Surrogate-model predictions

{"compound": "rhombohedral LaAlO3", "system": "nearest-neighbor pair of an extra, interstitial lanthanum atom and a zinc atom occupying a lanthanum site", "method": "ML-predicted HSE06", "fixed-charge binding energy (q = 0) [eV]": 2.53}
{"compound": "C", "space_group": "Fd-3m", "system": "Be_i-Be_i complex", "method": "ML-predicted HSE06", "binding energy (positive if they attract) (Fermi level at the conduction band's bottom) [eV]": 1.36}
{"compound": "α-quartz SiO2", "system": "nearest-neighbor pair of a Be_i interstitial and aluminum in place of one silicon atom", "method": "ML-estimated HSE06", "fixed-charge binding energy for Al_Si(-1) + Be_i(0) → Al_Si–Be_i(-1) [eV]": 0.33}
{"compound": "silicon", "system": "Zn-on-Si substitution next to an interstitial Na atom", "method": "estimated HSE06", "fixed-charge binding energy (q = -1) [eV]": 1.12}
{"compound": "zircon-type HfSiO4", "system": "Ge_Hf-Sc_Si pair", "method": "surrogate HSE06", "pair binding energy at total charge -3 [eV]": -0.29}
{"compound": "monoclinic HfO2", "system": "nearest-neighbour configuration of Li at an interstitial site and Cu at an interstitial site", "method": "estimated HSE06", "association energy for Cu_i(-1) + Li_i(+1) → Cu_i–Li_i(0) [eV]": 0.67}
{"compound": "wurtzite AlN", "space_group": "P63mc", "system": "As on N's site next to Li on Al's site", "method": "ML-HSE06", "equilibrium binding energy at the conduction band's bottom [eV]": 0.43}
{"compound": "θ-Al2O3", "system": "C replacing an Al atom paired with an extra, interstitial F atom", "method": "estimated HSE06", "Fermi-level-dependent binding energy at mid-gap [eV]": 1.7}
{"compound": "β-Si3N4", "system": "Hf occupying one Si site directly beside substitutional In on the Si site", "method": "ML-estimated HSE06", "E_B (neutral) [eV]": 0.08}
{"compound": "4H-SiC", "system": "La atom occupying a C site next to N at a Si site", "method": "ML-HSE06", "complex binding energy for total charge -1 [eV]": 2.53}
{"compound": "InGaZnO4", "space_group": "P2/m", "system": "nearest-neighbor pair of substitutional Sr on the Ga sublattice and substitutional Ba on the In sublattice, an ordered alloy", "method": "ML-predicted HSE06", "binding energy, neutral complex from neutral partners [eV]": 0.43}
{"compound": "rock-salt MgO", "system": "Al on Mg's site next to Fe on Mg's site", "method": "surrogate HSE06", "binding energy (positive if they attract) (Al_Mg(+1) + Fe_Mg(0) → Al_Mg–Fe_Mg(+1)) [eV]": 0.05}